Surrogate-model predictions

Task: estimate the ML-predicted HSE06 result for a complex of Cu in an interstitial position and Zn substituting for Zr (Cu_i–Zn_Zr) in ordered Hf0.5Zr0.5O2 [Pc] (modeled as an ordered alloy).
Answer: pairing energy ((Zn_Zr–Cu_i)^-1 formed from Zn_Zr^-2 + Cu_i^+1, positive if bound) 1.04 eV